Surrogate-model predictions

{"formula": "alpha-Al2O3", "case": "Li_Al–O_i center", "xc": "ML-HSE06", "pair binding energy (positive if bound) for (Li_Al-O_i)⁻ formed from Li_Al⁻ + O_i⁰ [eV]": 1.61}